Values estimated by a neural network for known or invented materials

compound & method & remark & n-SBH [eV] \\
\hline
tin(110)/rhombohedral barium titanate (11-20) interface & ML-r²SCAN+rVV10 with HSE06 band edges & this method failed a lab check & 0.28 \\